Machine-learning estimates, not calculations

Crystal & Space group & Case & Method & Remark & Result \\
\hline
monoclinic HfO2 & - & complex of Nb on the Hf sublattice and K at a site normally held by Hf at nearest-neighbour separation & ML-predicted HSE06 & shallow levels aren't counted & -3/-4 level relative to the VBM 5.31 eV \\
3C-SiC & F-43m & Cl-on-C substitution and the C vacancy on neighbouring sites & ML-predicted HSE06 & shallow levels aren't counted & +3/+2 thermodynamic level (from VBM) 1.03 eV \\